However they are worded, all statements below give machine-learned estimates of the named method's results, not calculations or measurements. Some random noise has been added.

Method: surrogate HSE06; property: pair stabilization energy (energy saved by combining two neutral defects into a neutral complex); structure: the Y-on-Si substitution adjacent to one C atom in place of a host Si atom in SiGe; value: about 0.63 eV.
The predicted pairing energy (isolated neutral defects minus neutral pair, positive if bound) for substitutional Ca on the Ga site immediately neighbouring the W-on-Ga substitution in In0.5Ga0.5As, with In and Ga in alternate (001) planes (the real alloy is mostly random), using surrogate HSE06, is 0.7 eV.
For Te occupying one Si site at the LaZn4 (relaxed from COD 2018489)/Si(001) interface (remark: an idealized interface), the surrogate r2SCAN segregation energy per dopant atom is about -2.7 eV.
What does surrogate r2SCAN give for the relaxed work of separation (impurity left on the energetically preferred surface) of the Mo(110)/TaN-ended Ta2N(11-21) (ε-Fe2N structure) junction incorporating F at 8.8 atoms per nm² (remark: not checked against measurements)? 0.51 J/m2.
When Re(0001) on anti-anatase-type Mo2N(001) with Cl at a coverage of 3/4 ML where the two meet (remark: this method has passed no lab check, and failed one on pairs that react) is treated with surrogate r2SCAN+rVV10, the work of separation (relaxed separated slabs minus the joined interface, per unit area, with the impurity on its preferred side) is 2.2 J/m².
For an interface between Rh and Ge(110) containing Be on a host lattice site (remark: an idealized interface), we find the surrogate r2SCAN segregation energy (final minus initial energy as the dopant leaves the semiconductor interior for the best interface site) to be about -0.7 eV.
This section concerns a vacant site bordered by two P and one Be in substitutional positions in Si (Fd-3m), whose total neutral-cluster binding energy in surrogate HSE06 is 4.9 eV.
[surrogate r2SCAN] The interface segregation energy for the Sn-on-Si substitution at the Si(001) face beneath a layer of amorphous HfO2 (remark: an idealized interface; a learned potential made the glass) is -0.1 eV.
For the Pd(001)-on-ZrO2(101) (tetragonal zirconia structure) interface carrying Cl at 9.9 atoms per nm² (remark: this method failed a lab check: a work of adhesion's change between two substrates), the work of separation after relaxation expected from surrogate r2SCAN+rVV10 is about 0.6 J/m².
For a single F interstitial trapped by the N2V cluster in silicon (remark: all defects neutral), the stepwise interstitial binding energy expected from surrogate HSE06 is about 3.0 eV.
We consider Ba(110) in contact with Sc2O3(110) (bixbyite structure) across an interface containing C at 1.12 monolayer coverage (remark: this method failed a lab check: a work of adhesion's change between two substrates), for which the surrogate r2SCAN+rVV10 relaxed film-substrate work of separation is 0.7 J/m2.
The value we adopt for the surrogate r2SCAN solute segregation energy (energy with the dopant at its preferred interface site less that with it in the semiconductor) of Pd at an interstitial site placed at the TiGe2-on-SiGe(001) interface (remark: an idealized interface) is about -2.29 eV.
The surrogate HSE06 result for the interstitial detachment energy (cost of moving the added interstitial far from the cluster, all species neutral) of a single B interstitial added to a complex of one vacancy and three B on adjoining lattice sites in Si is 4.8 eV.
The work of separation (relaxed separated slabs minus the joined interface, per unit area, with the impurity on its preferred side) that surrogate r2SCAN assigns to Pb(111) on Nb-ended aluminium diboride-type NbB2(0001) with Ti impurities at 6.7e14 cm⁻² where the two meet (remark: not checked against measurements) is 2.46 J/m2.
The predicted work of adhesion (energy per area to part the interface into relaxed surfaces, leaving the impurity where the energy is lower) for wurtzite-type ZnO(10-10) coated with Pd(001), with 6.0 atoms of N per square nanometre at the boundary (remark: this method failed a lab check: a work of adhesion's change between two substrates), using surrogate r2SCAN+rVV10, is 1.1 J/m².
The table lists the surrogate HSE06 neutral binding energy (referenced to the two isolated neutral defects, positive if pairing is favoured) for a pair of adjacent defects in Si (Fd-3m) comprising Mn occupying one Si site and the Cu interstitial as about 2.07 eV.
Our surrogate r2SCAN estimate of the segregation energy per dopant atom for the WSi2/Si(001) heterointerface hosting the In_Si substitutional defect (remark: an idealized interface) is about -1.2 eV.
Entry for a pair of adjacent defects in monoclinic ZrO2 comprising Si occupying one Zr site and the H_i defect: surrogate HSE06 pair stabilization energy (energy saved by combining two neutral defects into a neutral complex) = about 1.54 eV.
